Properties predicted by machine learning for materials that may not exist

At the ML-HSE06 level, SrNiRu2O8 (space group P42212) shows an electronic dielectric constant of 4.51. According to ML-r2SCAN and r2SCAN+rVV10, rhombohedral In2Sb2Te3S3 (space group R3m) has an electronic dielectric constant of 15.5. At the ML-r2SCAN and r2SCAN+rVV10 level, orthorhombic SrGa6TeS12 (space group Pna21) shows an electronic dielectric constant of 5.88. At the ML-r2SCAN level, tetragonal Fe4SeSO4 (space group P42/m) shows a high-frequency dielectric constant ε_∞ (r2SCAN) of 7.24. At the ML-HSE06, on the structure from r2SCAN level, TiAl2Hg2PbO8 (space group Pbcm) shows a high-frequency dielectric constant (HSE06) of 4.47. According to ML-r2SCAN, CsYMgS3 (space group Cmcm) has a high-frequency dielectric constant ε_∞ (r2SCAN) of 4.07. According to ML-r2SCAN+U and HSE06, orthorhombic NaVO3 (space group Pnma) has an electronic dielectric constant of 3.11. At the ML-r2SCANh level, Na2TaAlTe4 (space group Pc) shows an electronic dielectric constant of 6.72. According to ML-HSE06, monoclinic Ag2SnBr8 (space group C2/m) has an electronic dielectric constant of 4.25. According to ML-r2SCAN, orthorhombic Be37Si5P26 (space group C222) has an electronic dielectric constant of 10.7. At the ML-r2SCAN+U+rVV10 and PBEsol+U level, rhombohedral Li14ZnHg7Ge8Se30 (space group R3m) shows an electronic dielectric constant of 7.04. According to ML-HSE06, monoclinic SbO2F (space group Cc) has an electronic dielectric constant of 3.40. According to ML-HSE06, monoclinic MnO2F3 (space group P21/c) has an electronic dielectric constant of 2.62. According to ML-r2SCAN, ScOBr (space group Im-3m) has a high-frequency dielectric constant ε_∞ (r2SCAN) of 4.13. At the ML-HSE06+D3 level, orthorhombic DyOSe (space group Cmce) shows an electronic dielectric constant of 6.29. According to ML-r2SCAN+rVV10 and PBEsol+U, tetragonal Bi6MnS10 (space group I41md) has an electronic dielectric constant of 13.4. At the ML-r2SCAN level, triclinic Ce2Ti2SO7 (space group P1) shows a high-frequency dielectric constant ε_∞ (r2SCAN) of 6.51. At the ML-r2SCAN level, Zn4B6O12Te (space group I-43m) shows a high-frequency dielectric constant ε_∞ (r2SCAN) of 3.49. At the ML-r2SCAN level, Cs4Sr3F10 (space group I4/mmm) shows an electronic dielectric constant of 2.16. At the ML-r2SCAN level, tetragonal RbInH4 (space group I41/a) shows an electronic dielectric constant of 2.80. At the ML-r2SCAN level, monoclinic Sn3O2Br2 (space group P21/m) shows an electronic dielectric constant of 5.66. At the ML-HSE06 level, monoclinic Y2TiV4Br6O9 (space group P21/c) shows an electronic dielectric constant of 4.37. According to ML-r2SCAN, orthorhombic Al2Si2O7 (space group P212121) has an electronic dielectric constant of 2.67. According to ML-r2SCAN and r2SCAN+rVV10, trigonal Cs2KBr3 (space group P-3m1) has an electronic dielectric constant of 2.53. According to ML-r2SCAN, SbTeSe4 (space group P-1) has an electronic dielectric constant of 12.1. According to ML-r2SCAN, tetragonal MgSb2O6 (space group P42/mnm) has an electronic dielectric constant of 3.85. At the ML-r2SCAN+U and HSE06 level, cubic RuVO4 (space group F-43m) shows an electronic dielectric constant of 5.65. At the ML-HSE06 level, triclinic MgSb2F12 (space group P-1) shows an electronic dielectric constant of 2.06. According to ML-HSE06, monoclinic AgOCSb (space group C2/c) has an electronic dielectric constant of 6.86. At the ML-r2SCAN+rVV10 and PBEsol+U level, InSbSe2Br (space group Pnma) shows an electronic dielectric constant of 9.6. At the ML-HSE06, on the structure from r2SCAN+U level, monoclinic PbVO3 (space group P21/m) shows a high-frequency dielectric constant (HSE06) of 4.83. At the ML-r2SCAN level, monoclinic SrCoRuO5 (space group C2/c) shows a high-frequency dielectric constant ε_∞ (r2SCAN) of 8.9.